Properties predicted by machine learning:

When the La$_{2}$SiO$_{5}$(−101)–Pt$_{3}$Sn(111) interface is calculated with ML-r²SCAN+rVV10 with HSE06 band edges, the Schottky barrier to the conduction band is 3.47 eV.
When the ZrSiO$_{4}$(101)–Nb(110) interface is calculated with ML-r²SCAN+rVV10 with HSE06 band edges, the Schottky barrier to the conduction band is 2.02 eV.
When the corundum-structured Ga$_{2}$O$_{3}$(0001)–Ca(111) interface is calculated with ML-r²SCAN+rVV10 with HSE06 band edges, the Schottky barrier to the conduction band is 0.10 eV.
When NiAl(110) on Mg-ended KMgF3(001) (cubic perovskite structure) is calculated with ML-r²SCAN+rVV10 with HSE06 band edges, the Schottky barrier to the conduction band is 4.27 eV.
When the BaF$_{2}$(111)–Nb(110) interface is calculated with ML-r²SCAN+rVV10 with HSE06 band edges, the Schottky barrier to the conduction band is 2.29 eV.
When Pt(111) on Ta3N5(011) (pseudobrookite structure) is calculated with ML-r²SCAN+rVV10 with HSE06 band edges, the Schottky barrier to the conduction band is 0.57 eV.
When the Sr-terminated SrHfO$_{3}$(010)–Sb(0001) interface is calculated with ML-r²SCAN+rVV10 with HSE06 band edges, the Schottky barrier to the conduction band is 3.81 eV.
We ran ML-r²SCAN+rVV10 with HSE06 band edges on Ir(111) on LiTaO3(10−10) (lithium niobate structure) and found that its Schottky barrier to the conduction band is 1.98 eV.